Estimates, from a fitted model

# ML-estimated coefficient of linear thermal expansion [10⁻⁶/K]
CoLuSiO₅ = 7.3
H₂Sn₂O₃ = 17.6